Predictions of a model fitted to DFT for possibly hypothetical materials

| compound | space group | method | interband ε2 (0.75 eV) |
|---|---|---|---|
| NiPt5Sb (nickel platinum antimonide) | #123 | ML-DFT (r2SCAN) | 62 |
| Sc-Zn-Cu-W compound ScZn3Cu3W2 | #107 | ML-DFT (r2SCAN) | 47 |
| Sr-Zn-Sn compound Sr2Zn5Sn | #63 | ML-DFT (r2SCAN) | 50 |
| CaHf2Pd3 | P4/mmm | ML-DFT (r2SCAN) | 41 |
| ThMoC2 (thorium molybdenum carbide) | #62 | ML-DFT (r2SCAN) | 33 |
| Pt4Cu3Ge | I4/mmm | ML-DFT (r2SCAN) | 28 |
| Ca-Mg-Sn compound Ca6Mg5Sn | #65 | ML-DFT (r2SCAN) | 31 |
| Y4BiMg2Se (yttrium bismuth magnesium selenide) | #10 | ML-r2SCAN+rVV10 | 27 |
| Sc-Rh-Ga compound Sc8RhGa2 | #12 | ML-DFT (r2SCAN) | 42 |
| Y2Si (yttrium silicide) | #139 | ML-r2SCAN+rVV10 | 22 |
| Ta2O (tantalum oxide) | #164 | ML-DFT (r2SCAN) | 30 |
| Th2NbSi2 (thorium niobium silicide) | #127 | ML-DFT (r2SCAN) | 46 |
| Ta-Sc-Pd-In compound TaSc2Pd4In | #166 | ML-DFT (r2SCAN) | 55 |
| Ti2LaHf | R-3m | ML-DFT (r2SCAN) | 63 |
| Y-Au-In compound YAuIn | #62 | ML-DFT (r2SCAN) | 34 |
| Cu-Ag-Al compound Cu3Ag2Al2 | #12 | ML-DFT (r2SCAN) | 36 |